Estimated by a model fitted to DFT

HfO2 in Pca21, S on O's site next to Si on O's site | ML-estimated HSE06 (remark: shallow levels aren't counted) | transition level (0/2-) above E_v: 3.78 eV